# A fitted model's guesses for real and hypothetical materials

Calculations on β-Al0.5Ga1.5O3/β-Al1.25Ga0.75O3 on β-Al0.75In0.5Ga0.75O3(010) with an ML model of a dielectric-dependent hybrid + SOC (remark: this method failed a lab check) yield a ΔE$_v$ (β-Al$_{0.5}$Ga$_{1.5}$O$_3$ relative to β-Al$_{1.25}$Ga$_{0.75}$O$_3$) of 0.16 eV.

Calculations on NaTa0.5Sb0.5O3/CaTiO3 on BiLuO3(001) with an ML model of a dielectric-dependent hybrid + SOC (remark: this method failed a lab check) yield a ΔE$_v$ (NaTa$_{0.5}$Sb$_{0.5}$O$_3$ relative to CaTiO$_3$) of -0.46 eV.

Calculations on a β-Ga$_{1.25}$Al$_{0.75}$O$_3$/β-Al$_{0.25}$In$_{0.25}$Ga$_{1.5}$O$_3$ heterostructure on a (001) β-AlGaO$_3$ substrate with an ML model of a dielectric-dependent hybrid + SOC (remark: this method failed a lab check) yield a ΔE$_v$ (β-Al$_{0.75}$Ga$_{1.25}$O$_3$ relative to β-Al$_{0.25}$In$_{0.25}$Ga$_{1.5}$O$_3$) of -0.13 eV.

With an ML model of a dielectric-dependent hybrid + SOC, we obtain for a Ca$_{0.5}$Ba$_{0.5}$TiO$_3$/YIn$_{0.25}$Ga$_{0.75}$O$_3$ heterostructure on a (001) PrScO$_3$ substrate (remark: this method failed a lab check) a ΔE$_v$ (Ba$_{0.5}$Ca$_{0.5}$TiO$_3$ relative to YGa$_{0.75}$In$_{0.25}$O$_3$) of 0.38 eV.

Calculations on a Ca$_{0.5}$Sr$_{0.5}$HfO$_3$/YInO$_3$ heterostructure on a (001) NdScO$_3$ substrate with an ML model of a dielectric-dependent hybrid + SOC (remark: this method failed a lab check) yield a ΔE$_v$ (Sr$_{0.5}$Ca$_{0.5}$HfO$_3$ relative to YInO$_3$) of -0.72 eV.

Calculations on a β-AlGa$_{0.75}$In$_{0.25}$O$_3$/β-Ga$_{0.5}$Al$_{1.5}$O$_3$ heterostructure on a (001) β-Ga$_2$O$_3$ substrate with an ML model of a dielectric-dependent hybrid + SOC (remark: this method failed a lab check) yield a ΔE$_v$ (β-AlIn$_{0.25}$Ga$_{0.75}$O$_3$ relative to β-Al$_{1.5}$Ga$_{0.5}$O$_3$) of 0.15 eV.

With an ML model of a dielectric-dependent hybrid + SOC, we obtain for KTaO3/LaAl0.25In0.75O3 on KTaO3(001) (remark: this method failed a lab check) a ΔE$_v$ (KTaO$_3$ relative to LaAl$_{0.25}$In$_{0.75}$O$_3$) of -0.29 eV.

With an ML model of a dielectric-dependent hybrid + SOC, we obtain for β-Al0.25In0.5Ga1.25O3/β-Al1.5In0.25Ga0.25O3 on β-In0.5Ga1.5O3(−201) (remark: this method failed a lab check) a ΔE$_v$ (β-Al$_{0.25}$In$_{0.5}$Ga$_{1.25}$O$_3$ relative to β-Al$_{1.5}$In$_{0.25}$Ga$_{0.25}$O$_3$) of 0.47 eV.

With an ML model of a dielectric-dependent hybrid + SOC, we obtain for CaZr0.25Sn0.75O3/KTaO3 on CaZrO3(001) (remark: this method failed a lab check) a ΔE$_v$ (CaZr$_{0.25}$Sn$_{0.75}$O$_3$ relative to KTaO$_3$) of -0.57 eV.

With an ML model of a dielectric-dependent hybrid + SOC, we obtain for a BaTi$_{0.75}$Hf$_{0.25}$O$_3$/LaInO$_3$ heterostructure on a (001) LSAT substrate (remark: this method failed a lab check) a ΔE$_v$ (BaHf$_{0.25}$Ti$_{0.75}$O$_3$ relative to LaInO$_3$) of -0.19 eV.

Calculations on a PbGe$_{0.75}$Ti$_{0.25}$O$_3$/LaSc$_{0.5}$Al$_{0.5}$O$_3$ heterostructure on a (001) NdGaO$_3$ substrate with an ML model of a dielectric-dependent hybrid + SOC (remark: this method failed a lab check) yield a ΔE$_v$ (PbTi$_{0.25}$Ge$_{0.75}$O$_3$ relative to LaAl$_{0.5}$Sc$_{0.5}$O$_3$) of 0.98 eV.

With an ML model of a dielectric-dependent hybrid + SOC, we obtain for β-Al1.5In0.5O3/β-Ga2O3 on β-Al0.75In0.5Ga0.75O3(001) (remark: this method failed a lab check) a ΔE$_v$ (β-Al$_{1.5}$In$_{0.5}$O$_3$ relative to β-Ga$_2$O$_3$) of -0.34 eV.

With an ML model of a dielectric-dependent hybrid + SOC, we obtain for BiScO3/SrHfO3 on Ba0.5Ca0.5HfO3(001) (remark: this method failed a lab check) a ΔE$_v$ (BiScO$_3$ relative to SrHfO$_3$) of 1.17 eV.

With an ML model of a dielectric-dependent hybrid + SOC, we obtain for Sr0.5Pb0.5SnO3/Ba0.5Sr0.5Hf0.75Ti0.25O3 on BaSn0.5Ge0.5O3(001) (remark: this method failed a lab check) a ΔE$_v$ (Sr$_{0.5}$Pb$_{0.5}$SnO$_3$ relative to Ba$_{0.5}$Sr$_{0.5}$Hf$_{0.75}$Ti$_{0.25}$O$_3$) of 0.75 eV.

Calculations on a CaSnO$_3$/Pb$_{0.5}$Ba$_{0.5}$HfO$_3$ heterostructure on a (001) SrHfO$_3$ substrate with an ML model of a dielectric-dependent hybrid + SOC (remark: this method failed a lab check) yield a ΔE$_v$ (CaSnO$_3$ relative to Ba$_{0.5}$Pb$_{0.5}$HfO$_3$) of -1.14 eV.

With an ML model of a dielectric-dependent hybrid + SOC, we obtain for a LaLuO$_3$/Ba$_{0.5}$Sr$_{0.5}$Zr$_{0.75}$Sn$_{0.25}$O$_3$ heterostructure on a (001) AgTa$_{0.25}$Nb$_{0.75}$O$_3$ substrate (remark: this method failed a lab check) a ΔE$_v$ (LaLuO$_3$ relative to Ba$_{0.5}$Sr$_{0.5}$Zr$_{0.75}$Sn$_{0.25}$O$_3$) of 1.05 eV.

Calculations on an Ag$_{0.5}$Na$_{0.5}$TaO$_3$/LaLu$_{0.5}$In$_{0.5}$O$_3$ heterostructure on a (001) Ba$_{0.5}$Ca$_{0.5}$ZrO$_3$ substrate with an ML model of a dielectric-dependent hybrid + SOC (remark: this method failed a lab check) yield a ΔE$_v$ (Na$_{0.5}$Ag$_{0.5}$TaO$_3$ relative to LaIn$_{0.5}$Lu$_{0.5}$O$_3$) of 0.21 eV.

With an ML model of a dielectric-dependent hybrid + SOC, we obtain for a KTaO$_3$/PbTi$_{0.5}$Hf$_{0.5}$O$_3$ heterostructure on a (001) SrTiO$_3$ substrate (remark: this method failed a lab check) a ΔE$_v$ (KTaO$_3$ relative to PbHf$_{0.5}$Ti$_{0.5}$O$_3$) of -1.23 eV.

Calculations on a β-AlGa$_{0.5}$In$_{0.5}$O$_3$/β-In$_{0.5}$Al$_{0.5}$GaO$_3$ heterostructure on a (001) β-Ga$_2$O$_3$ substrate with an ML model of a dielectric-dependent hybrid + SOC (remark: this method failed a lab check) yield a ΔE$_v$ (β-AlIn$_{0.5}$Ga$_{0.5}$O$_3$ relative to β-Al$_{0.5}$In$_{0.5}$GaO$_3$) of -0.21 eV.

With an ML model of a dielectric-dependent hybrid + SOC, we obtain for a β-Al$_{0.25}$In$_{0.5}$Ga$_{1.25}$O$_3$/β-Ga$_{1.75}$Al$_{0.25}$O$_3$ heterostructure on a (001) β-In$_{0.25}$Ga$_{1.75}$O$_3$ substrate (remark: this method failed a lab check) a ΔE$_v$ (β-Al$_{0.25}$In$_{0.5}$Ga$_{1.25}$O$_3$ relative to β-Al$_{0.25}$Ga$_{1.75}$O$_3$) of 0.09 eV.

With an ML model of a dielectric-dependent hybrid + SOC, we obtain for a LaYO$_3$/SrZrO$_3$ heterostructure on a (001) NdScO$_3$ substrate (remark: this method failed a lab check) a ΔE$_v$ (LaYO$_3$ relative to SrZrO$_3$) of 0.51 eV.

Calculations on β-Al0.5In0.5GaO3/β-Al0.75Ga1.25O3 on β-In0.25Ga1.75O3(010) with an ML model of a dielectric-dependent hybrid + SOC (remark: this method failed a lab check) yield a ΔE$_v$ (β-Al$_{0.5}$In$_{0.5}$GaO$_3$ relative to β-Al$_{0.75}$Ga$_{1.25}$O$_3$) of 0.14 eV.

With an ML model of a dielectric-dependent hybrid + SOC, we obtain for a β-Ga$_{1.75}$In$_{0.25}$O$_3$/β-Al$_{0.25}$In$_{0.25}$Ga$_{1.5}$O$_3$ heterostructure on a (010) β-Al$_{0.75}$In$_{0.5}$Ga$_{0.75}$O$_3$ substrate (remark: this method failed a lab check) a ΔE$_v$ (β-In$_{0.25}$Ga$_{1.75}$O$_3$ relative to β-Al$_{0.25}$In$_{0.25}$Ga$_{1.5}$O$_3$) of -0.06 eV.

Calculations on SrZr0.75Hf0.25O3/Ca0.5Pb0.5Zr0.5Sn0.5O3 on PrScO3(001) with an ML model of a dielectric-dependent hybrid + SOC (remark: this method failed a lab check) yield a ΔE$_v$ (SrZr$_{0.75}$Hf$_{0.25}$O$_3$ relative to Ca$_{0.5}$Pb$_{0.5}$Zr$_{0.5}$Sn$_{0.5}$O$_3$) of -1.37 eV.